Approximate values: calculated results with some random noise added.

Turning to an O monovacancy in baddeleyite-type hafnium oxide, the approximate HSE transition level below conduction band (-1/-2) amounts to 0.17 eV.
Method: approximate HSE; property: transition level below conduction band (0/-2); structure: a complex of substitutional Al on the Si site and a K interstitial defect in α-quartz silica (P3_221) (remark: the host may rearrange around Al_Si–K_i(-2); some electrons of Al_Si–K_i(-2) may be the host's own); value: about 0.69 eV.
The approximate HSE prediction for the transition level below conduction band (-1/-2) of a complex of substitutional N on the O site and substitutional N on the O site in MgO (magnesium oxide) (Fm-3m) is about 3.60 eV.
Note on a complex of substitutional C on the S site and substitutional O on the S site in 2H-tungsten disulfide (P6_3/mmc) (remark: C_S–O_S(-1) has its parts in two layers): transition level below conduction band (-1/-2) with approximate HSE is -0.07 eV.
The transition level below conduction band (+1/0) that approximate HSE assigns to Fe on Ga's site next to O on N's site in wurtzite GaN (P63mc) is 0.9 eV.
In the approximate HSE description of a complex of substitutional Al on the Y site and interstitial O in cubic yttrium oxide (Ia-3), the transition level below conduction band (+2/0) is about 4.6 eV.
For a complex of substitutional La on the Hf site and substitutional Y on the Hf site in HfSiO4 (hafnium silicate) (I4_1/amd), approximate HSE gives the transition level below conduction band (0/-1) as about 6.7 eV.
Note that the approximate HSE transition level below conduction band (0/-1) for a complex of substitutional Mg on the Zr site and substitutional Sc on the Zr site in m-zirconia (remark: the host may rearrange around Mg_Zr–Sc_Zr(0)) is about 4.36 eV.
For reference, the approximate HSE transition level below conduction band (0/-1) for a complex of substitutional F on the S site and a H interstitial defect in molybdenite (molybdenum disulfide) (P6_3/mmc) is about 0.14 eV.
If you need the transition level below conduction band (+1/-2) for Mg on Zn's site next to a vacancy of Zn in InGaZnO4 (P2/m, an ordered alloy) (remark: the host may rearrange around Mg_Zn–v_Zn(+1); a lower state of Mg_Zn–v_Zn(+1) may be missing), approximate HSE gives about 1.94 eV.
The entry for a complex of substitutional Li on the Mg site and an O monovacancy in rock-salt magnesium oxide records the approximate HSE transition level below conduction band (0/-1) as 2.2 eV.
The approximate HSE transition level below conduction band (+2/+1) for C on O's site next to Ca on Hf's site in monoclinic HfO2 (P21/c) (remark: the host may rearrange around C_O–Ca_Hf(+1)) is about 2.90 eV.
The approximate HSE transition level below conduction band (+1/0) for a complex of a substitutional C atom and a substitutional P atom in diamond cubic silicon (Fd-3m) is about 0.70 eV.
When a complex of substitutional Cl on the C site and substitutional P on the Si site in 4H-silicon carbide (P6_3mc) is treated with approximate HSE, the transition level below conduction band (+3/+2) is about 2.3 eV.
The approximate PBE0 result for the transition level below conduction band (+3/+2) of a complex of substitutional O on the N site and a N monovacancy in c-boron nitride (remark: O_N–v_N can rearrange into a lower defect; at or just beyond a band edge in HSE06) is 6.2 eV.
Entry for a complex of substitutional Na on the Cd site and substitutional Na on the Cd site in sphalerite-type cadmium telluride (remark: a lower state of Na_Cd–Na_Cd(0) may be missing): approximate HSE transition level below conduction band (0/-2) = about 0.7 eV.
The transition level below conduction band (-2/-3) obtained with approximate HSE for Si vacancy in 4H-SiC (P63mc) (remark: v_Si can rearrange into a lower defect) is 0.54 eV.
